{"formula": "LiV2N3", "sg": "P-3m1, no. 164", "case": "neutral nitrogen monovacancy, N-rich", "xc": "ML-DFT-r2SCAN", "ΔEf [eV]": 0.61}
{"formula": "Ni8GeB7", "sg": "P-1, no. 2", "case": "neutral germanium monovacancy, Ge-rich", "xc": "ML-DFT-r2SCAN", "ΔEf [eV]": 0.65}
{"formula": "Nb2WSe4S2", "sg": "R3m, no. 160", "case": "neutral selenium monovacancy, Se-rich", "xc": "ML-r2SCAN+rVV10", "ΔEf [eV]": 2.61}
{"formula": "Ba10Lu2Sn3O22", "sg": "I4/mmm", "case": "neutral Sn vacancy, Sn-rich", "xc": "ML-DFT-r2SCAN", "ΔEf [eV]": 7.07}
{"formula": "Ca4AlC2N", "sg": "P63/mmc, no. 194", "case": "neutral nitrogen monovacancy, N-rich", "xc": "ML-DFT-r2SCAN", "ΔEf [eV]": 2.62}
{"formula": "DyPt2In", "sg": "P63/mmc, no. 194", "case": "neutral indium monovacancy, In-rich", "xc": "ML-DFT-r2SCAN", "ΔEf [eV]": 2.51}
{"formula": "SrP2O6 (strontium metaphosphate)", "sg": "C2/m, no. 12", "case": "neutral oxygen monovacancy, O-rich", "xc": "ML-DFT-r2SCAN", "ΔEf [eV]": 4.07}
{"formula": "V2Co4Ni3", "sg": "C2/m, no. 12", "case": "neutral nickel monovacancy, Ni-rich", "xc": "ML-DFT-r2SCAN", "ΔEf [eV]": 1.90}
{"formula": "CsNaP2", "sg": "Pnma", "case": "neutral Na vacancy, Na-rich", "xc": "ML-DFT-r2SCAN", "ΔEf [eV]": 1.57}
{"formula": "SrPaO2N", "sg": "I4/mcm", "case": "neutral Pa vacancy, Pa-rich", "xc": "ML-DFT-r2SCAN", "ΔEf [eV]": 12.24}
{"formula": "SrSn2Te3", "sg": "P-3m1, no. 164", "case": "neutral tellurium monovacancy, Te-rich", "xc": "ML-r2SCAN+rVV10", "ΔEf [eV]": 2.81}
{"formula": "TlAgZn2S4", "sg": "Cm", "case": "neutral S vacancy, S-rich", "xc": "ML-DFT-r2SCAN", "ΔEf [eV]": 1.07}